Output of a DFT surrogate (not calculations).

Calculations on CaPt3O6 (Cmmm, orthorhombic) with ML-r²SCAN yield an integrated intensity of the strongest infrared absorption band of 1560 km/mol.
With ML-r²SCAN+U and HSE06, we obtain for Sr2MgTeO6 (R-3m, rhombohedral) an integrated intensity of the strongest infrared absorption band of 1220 km/mol.
Calculations on BaNdNiO2(FeO3) (P4bm, tetragonal) with ML-r²SCAN and HSE06 yield an integrated intensity of the strongest infrared absorption band of 2027 km/mol.
With ML-r²SCAN and HSE06, we obtain for Be16N8Cl5O8F35 (P3, trigonal) an integrated intensity of the strongest infrared absorption band of 5245 km/mol.
With ML-r²SCAN, we obtain for Ba2CeO4 (Pbam) an integrated intensity of the strongest infrared absorption band of 1889 km/mol.
With ML-r²SCAN, we obtain for HfTiAs2P2O14 (P-1, triclinic) an integrated intensity of the strongest infrared absorption band of 3412 km/mol.
Calculations on Sr4Te2SeO (P2/m) with ML-r²SCAN+rVV10 and r²SCAN yield an integrated intensity of the strongest infrared absorption band of 600 km/mol.
Calculations on Al4Sb3As (I-42m) with ML-r²SCAN+rVV10 and r²SCAN yield an integrated intensity of the strongest infrared absorption band of 1047 km/mol.
Calculations on AlSeS5 (P1, triclinic) with ML-r²SCAN+rVV10 and r²SCAN yield an integrated intensity of the strongest infrared absorption band of 278 km/mol.
Calculations on Cs2Ca(CO3)2 (R-3m, rhombohedral) with ML-r²SCAN yield an integrated intensity of the strongest infrared absorption band of 5227 km/mol.
With ML-r²SCAN, we obtain for Li3PSe4 (Pmn2_1, orthorhombic) an integrated intensity of the strongest infrared absorption band of 500 km/mol.
With ML-r²SCAN, we obtain for Li3NbO4 (I-43m, cubic) an integrated intensity of the strongest infrared absorption band of 2123 km/mol.